compound & symmetry & method & remark & relative change in magnetic moment per unit volumetric strain, (dM/M)/(dV/V) \\
\hline
MnLiGe$_2$O$_6$ & C2/c, monoclinic & ML-r²SCAN+U & - & 0.2 \\
Cr$_3$Si$_4$O$_{12}$ & P2$_1$, monoclinic & ML-r²SCAN+U & - & 0.1 \\
BaMo$_4$Ta$_5$ & P4/mmm, tetragonal & ML-DFT (r2SCAN) & - & 4.5 \\
La$_2$MnSb$_2$O$_9$H & P2$_1$/m, monoclinic & ML-r²SCAN+U & - & 0.1 \\
Li$_4$LaSb$_9$Ir$_2$Au$_{12}$ & I4/mmm, tetragonal & ML-DFT (r2SCAN) & - & 2.9 \\
NbMn3Zn2C2 & P3m1 & ML-DFT (r2SCAN) & - & 1.1 \\
Co$_4$AsN$_3$ & Pm, monoclinic & ML-DFT (r2SCAN) & - & 4.0 \\
IrGa$_3$Zr$_2$ & R$\bar{3}$m, rhombohedral & ML-DFT (r2SCAN) & - & 1.3 \\
IrNi$_3$Dy$_2$As$_4$ & P$\bar{4}$m2, tetragonal & ML-DFT (r2SCAN) & 4f moments left out & 2.2 \\
Fe2CoPtC & P4/mmm & ML-DFT (r2SCAN) & - & 0.7 \\
CoMgBa$_4$ & F$\bar{4}$3m, cubic & ML-DFT (r2SCAN) & - & 1.7 \\
Y2ReRu3 & R-3m & ML-DFT (r2SCAN) & - & 8.1 \\
Ni$_3$Cu$_2$GeSe$_8$ & R$\bar{3}$m, rhombohedral & ML-DFT (r2SCAN) & - & 2.9 \\
NiMgF$_4$ & P$\bar{3}$m1, trigonal & ML-r²SCAN+U & - & 0.0 \\
Ag$_3$Cu$_{13}$Al$_6$La$_3$ & P2/c, monoclinic & ML-DFT (r2SCAN) & - & 1.0 \\
Co$_2$Y$_2$Si$_2$C & P6mm, hexagonal & ML-DFT (r2SCAN) & - & 5.5 \\